| crystal | space group | system | functional | remark | VBM depth below vacuum [eV] |
|---|---|---|---|---|---|
| Ta2Ir2CuSb | P-1 | (010) surface, from the bulk band edges | ML-r2SCAN meta-GGA | - | 4.69 |
| LiIn₃P₂S₂ | Fmm2 | (100) surface plane, from the bulk band edges | ML-r2SCAN+rVV10 | - | 5.69 |
| BaTmCuS₃ | Cmcm | (110) surface plane, from the bulk band edges | ML-r2SCAN meta-GGA | 4f levels left out | 4.45 |
| SrLu₂O₄ | Pnma | (001) surface plane, from the bulk band edges | ML-HSE06 hybrid DFT | - | 6.22 |